ML estimates for materials that may not exist (not simulated directly)

Compound & Space group & Case & Functional & Remark & Result \\
\hline
GaPdCo$_3$Si$_3$ & P1 & - & ML-r²SCAN & - & estimated E$_{gap}$ 0.00 eV \\
Sc2Te3O12 & Pbcn & O vacancy & ML-DD-RSH-CAM & further charges may be stable & (+1/0) level relative to the valence band maximum 3.30 eV \\